Surrogate-model predictions for materials that may not exist

- Zr₂AlIn₂Mo₂Pt₆ (No. 63): ML-r2SCAN resistivity times mean free path along best axis 15.9 ×10⁻¹⁶ Ω m²
- Ba₇CuBi₈O₂₅ (No. 63): ML-r2SCAN cohesive energy 4.43 eV/atom
- Ba2Rh6SnAs (R-3m): ML-r2SCAN sunlight absorbed by an opaque piece 42.5 %
- Na2Ca(SO4)2 (C2/c): ML-r2SCAN density 2.84 g/cm³
- WN(0001) on top of K₂Te(111): ML-r2SCAN+rVV10 with HSE06 band edges (remark: this method failed a lab check) hole barrier 1.89 eV
- Be₃CdSe₄ (No. 215): ML-r2SCAN+rVV10 vibrational free energy (600 K) -105 meV/atom
- VTa₃B₈ (No. 147): ML-r2SCAN lead of parallel spins over the best other order -4 meV per magnetic atom
- GaSb₀.₆₂₅As₀.₃₇₅/Ga₀.₀₆₂₅Al₀.₉₃₇₅P heterojunction on In₀.₆₈₇₅Al₀.₃₁₂₅As(110): ML-HSE06+SOC predicted first layer's gap 0.55 eV
- YRh₂Zn₃ (No. 191): ML-r2SCAN hydrostatic bulk modulus 130 GPa
- K₂Sn₂Ge₂O₇ (No. 1): ML-r2SCAN strongest infrared line 685 cm-1
- Ir₂AgZn₂ (No. 12): ML-r2SCAN rms Fermi velocity 4.65 ×10⁵ m/s
- Tl2GeI2F6 (C2): ML-r2SCAN hydrostatic bulk modulus 16 GPa